{"compound": "SrCd2O3", "space_group": "Pmmn", "system": "(010) surface", "method": "ML-r2SCAN+rVV10", "specific surface energy [J/m^2]": 0.90}
{"compound": "cubic Na3BaFe4O12", "space_group": "Im-3, cubic", "system": "(310) slab", "method": "ML-DFT (r2SCAN)", "specific surface energy [J/m^2]": 0.88}
{"compound": "Sc6Os2O5", "space_group": "P42/mnm", "system": "(101) surface", "method": "ML-DFT (PBEsol)", "specific surface energy [J/m^2]": 1.49}
{"compound": "tetragonal Ca2Mg2Al3Pt3", "space_group": "P4, tetragonal", "system": "(001) slab", "method": "ML-DFT (r2SCAN)", "specific surface energy [J/m^2]": 1.04}
{"compound": "tetragonal Fe3Co2Sn12Pd18", "space_group": "I4/mmm, tetragonal", "system": "(105) slab", "method": "ML-DFT (r2SCAN)", "specific surface energy [J/m^2]": 1.00}
{"compound": "tetragonal Sc2MnCuC", "space_group": "P4/mmm, tetragonal", "system": "(102) slab", "method": "ML-r2SCAN+rVV10", "specific surface energy [J/m^2]": 2.00}
{"compound": "rhombohedral Cs2KTe2Au3", "space_group": "R-3, rhombohedral", "system": "(0001) slab", "method": "ML-r2SCAN+rVV10", "specific surface energy [J/m^2]": 0.24}
{"compound": "rhombohedral KZr3N4", "space_group": "R-3m, rhombohedral", "system": "(0001) slab", "method": "ML-DFT (r2SCAN)", "specific surface energy [J/m^2]": 0.57}
{"compound": "monoclinic BiSc(BO3)2", "space_group": "C2, monoclinic", "system": "(11-1) slab", "method": "ML-DFT (r2SCAN)", "specific surface energy [J/m^2]": 0.76}
{"compound": "hexagonal Hf2Mo3C5", "space_group": "P-6m2, hexagonal", "system": "(0001) slab", "method": "ML-DFT (LDA)", "specific surface energy [J/m^2]": 3.62}
{"compound": "tetragonal Sr2Cu3InGa4", "space_group": "P-4m2, tetragonal", "system": "(112) slab", "method": "ML-DFT (r2SCAN)", "specific surface energy [J/m^2]": 0.87}
{"compound": "rhombohedral ordered Ga0.5Al0.5O", "space_group": "R-3m, rhombohedral", "system": "(20-25) slab", "method": "ML-DFT (r2SCAN)", "specific surface energy [J/m^2]": 1.31}
{"compound": "orthorhombic Mn3Pd2", "space_group": "Cmcm, orthorhombic", "system": "(010) slab", "method": "ML-DFT (r2SCAN)", "specific surface energy [J/m^2]": 1.61}
{"compound": "orthorhombic YSi3N5", "space_group": "P212121, orthorhombic", "system": "(001) slab", "method": "ML-DFT (r2SCAN)", "specific surface energy [J/m^2]": 2.24}
{"compound": "rhombohedral AgCd26S26At", "space_group": "R3m, rhombohedral", "system": "(10-11) slab", "method": "ML-DFT (r2SCAN)", "specific surface energy [J/m^2]": 0.47}
{"compound": "Ca5Zn7Ga3Pd4Rh", "space_group": "R-3m", "system": "(0001) surface", "method": "ML-DFT (r2SCAN)", "specific surface energy [J/m^2]": 0.94}